At the ML-r2SCAN+rVV10 level, CdCa2Ba3Sb3I3 (P-1, #2) shows a hole mass of 1.20 m_e.

According to ML-r²SCAN, the (20-21) surface plane of ScWSi (scandium tungsten silicide) (P-62m, #189) has a surface energy of 2.11 J/m².

According to ML-r²SCAN, the point defect V_Br[0] in Fe7TbGe9Br6 (P-6, #174) (under bromine-rich conditions) has a formation energy of 2.26 eV.

According to ML-HSE, BeSi2C2 (R3m, #160) has an electronic permittivity of 7.22.